formula  space group  functional  bulk modulus [GPa]
Pd4Ag2Zn8Cd4S3  P-4m2  ML-r2SCAN+rVV10  96
Li2Al2O4(OH)4  P21/c  ML-r2SCAN+rVV10  82
ErAl  Pnma  ML-r2SCAN  70
Ni2RhTe3  P2_1/m  ML-r2SCAN  34